Calculated results with some random noise added

monoclinic HfO2, complex of a Mg_Hf substitution and a Cu atom at an interstitial site by approximate HSE06 → binding energy, neutral complex from neutral partners 7.18 eV